A machine-learned model estimated all of the following values to approximate the stated functional; they are not calculations or measurements. Some random noise has been added.

In ML-HSE06, the pair binding energy associated with the nearest-neighbour configuration of Ni on the Ge sublattice and one Te atom in place of a host Ge atom in germanium (remark: all defects neutral) is 2.11 eV.
For the pair binding energy (energy of the isolated neutral defects minus that of the neutral pair) of a defect pair in silicon with S on the Si sublattice next to a single Cr atom replacing Si, ML-HSE06 yields 2.4 eV.
Applied to an interstitial Ni atom held at a monovacancy with three In substituted in its first shell in Si, ML-HSE06 gives the attachment energy (one extra neutral interstitial joining a neutral cluster, positive if bound) as 1.52 eV.
The table lists the ML-HSE06 interstitial trapping energy for an interstitial O atom held at the Al2V cluster in Si (Fd-3m) (remark: all defects neutral) as 2.8 eV.
What does ML-HSE06 give for the stepwise interstitial binding energy of interstitial Cr trapped by the vacancy-dopant cluster SbV in germanium (remark: all defects neutral)? 3.0 eV.
The ML-HSE06 prediction for the interstitial trapping energy (energy before capture minus energy after, neutral charge states throughout) of interstitial Cr trapped by a complex of one vacancy and one B on adjoining lattice sites in Si is 3.7 eV.
Applied to SiGe, ordered as zinc blende (the real alloy is random) containing the Se-on-Ge substitution and a single Na interstitial as nearest neighbours, ML-HSE06 gives the binding energy (drop in energy from two distant neutral defects to one neutral pair) as 0.1 eV.
For a system consisting of the nearest-neighbour configuration of the Au-on-Ge substitution and Hf occupying one Ge site in SiGe, ordered as zinc blende (the real alloy is random), the ML-HSE06 defect binding energy (pair and separate parts all uncharged, positive means bound) is 0.6 eV.
Turning to a single vanadium interstitial and a single Al interstitial in adjacent positions in the Ge (Fd-3m) lattice (remark: all defects neutral), the ML-HSE06 defect-defect binding energy amounts to 1.49 eV.
For germanium containing one O atom in an interstitial position attached to the dopant-decorated vacancy S2V (remark: all defects neutral), we find the ML-HSE06 binding energy of the added interstitial to be 2.04 eV.
The ML-HSE06 prediction for the pair binding energy (energy of the isolated neutral defects minus that of the neutral pair) of Fe on the Si sublattice and Se occupying one Ge site on neighbouring sites in SiGe (F-43m) is 2.5 eV.
What does ML-HSE06 give for the defect-defect binding energy of the nearest-neighbour configuration of the As-on-Ge substitution and the V_Si defect in SiGe, ordered as zinc blende (the real alloy is random) (remark: all defects neutral)? 1.6 eV.
The ML-HSE06 number for the binding energy of a complex of the Ga-on-Ge substitution and one Ag atom in place of a host Ge atom at nearest-neighbour separation in germanium (remark: all defects neutral) is 0.04 eV.
Evaluating the interstitial detachment energy (cost of moving the added interstitial far from the cluster, all species neutral) for the complex formed when interstitial Pd joins a complex of one vacancy and three S on adjoining lattice sites in Ge (Fd-3m) with ML-HSE06 gives 2.1 eV.
For the binding energy (neutral pair relative to its separate neutral parts, positive if bound) for silicon containing a substitutional La atom and one Hf atom in an interstitial position as nearest neighbours, the ML-HSE06 value is 2.30 eV.
For the nearest-neighbour configuration of a single Sc atom replacing Si and F at a site normally held by Ge in SiGe, ordered as zinc blende (the real alloy is random), ML-HSE06 gives the pair stabilization energy (energy saved by combining two neutral defects into a neutral complex) as 3.5 eV.
For the Li_i defect paired with Mn substituting for Si at nearest-neighbour distance in SiGe, ML-HSE06 gives the neutral-state binding energy as about 1.6 eV.
